Estimates for ideal, clean interfaces

[ML-r²SCAN+rVV10] P4132 Ta3Al2C(110) covered by Pm-3m HoRh(100): ideal work of separation (W_sep) = 4.69 J/m²
[ML-r²SCAN+rVV10] I4/mmm Pr2O2Te(103) covered by Fm-3m Au(111) (remark: this method failed a lab check: work of separation): ideal work of separation (W_sep) = 1.14 J/m²
[ML-r²SCAN+rVV10] P63/mmc Al5C3N(0001) covered by I41/amd Mg2NF(001): ideal work of separation (W_sep) = 1.18 J/m²
[ML-r²SCAN+rVV10] P63mc BeO(10-10) covered by P6/mmm LaCu2(10-11) (remark: this method failed a lab check: work of separation): ideal work of separation (W_sep) = 0.94 J/m²
[ML-r²SCAN+rVV10] Fm-3m HoS(100) on Pmc21 InGaN2(010) [wurtzite (10-10)] (remark: this method failed a lab check: work of separation): ideal work of separation (W_sep) = 1.87 J/m²
[ML-r²SCAN+rVV10] Al(001) on MgCO3(10−14) (calcite structure) (remark: this method failed a lab check: a work of adhesion's change between two substrates): separation work = 0.34 J/m²
[ML-r²SCAN+rVV10] Fm-3m Co(100) covered by P63/mmc Cr2AlC(10-10): ideal work of separation (W_sep) = 2.87 J/m²
[ML-r²SCAN+rVV10] Fm-3m CdO(100) covered by Fm-3m Co2MnSi(110) (remark: this method failed a lab check: work of separation): ideal work of separation (W_sep) = 1.55 J/m²
[ML-r²SCAN+rVV10] I41/amd Sn(101) covered by Fm-3m ErAs(100): ideal work of separation (W_sep) = 0.89 J/m²
[ML-r²SCAN+rVV10] F-43m ScPdSb(110) covered by I-42d AgGaTe2(101): ideal work of separation (W_sep) = 1.2 J/m²
[ML-r²SCAN+rVV10] Fm-3m MgO(100) covered by Im-3m Cr(100) (remark: this method failed a lab check: work of separation): ideal work of separation (W_sep) = 2.23 J/m²
[ML-r²SCAN+rVV10] I41md NbP(001) on I41/a HfGeO4(001) (remark: this method failed a lab check: work of separation): ideal work of separation (W_sep) = 2.68 J/m²
[ML-r²SCAN+rVV10] Fd-3m HfW2(111) on P213 CoSi(111): ideal work of separation (W_sep) = 5.03 J/m²
[ML-r²SCAN+rVV10] Fm-3m SrCl2(111) covered by Fd-3m Bi2Ru2O7(111) (remark: this method failed a lab check: work of separation): ideal work of separation (W_sep) = 0.4 J/m²
[ML-r²SCAN+rVV10] Cmc21 SrBi2Ta2O9(100) covered by P-4m2 AlInP2(001) [zincblende (100)]: ideal work of separation (W_sep) = 1.33 J/m²
[ML-r²SCAN+rVV10] P42/mnm CrO2(100) covered by P6322 Ni3N(10-11): ideal work of separation (W_sep) = 2.5 J/m²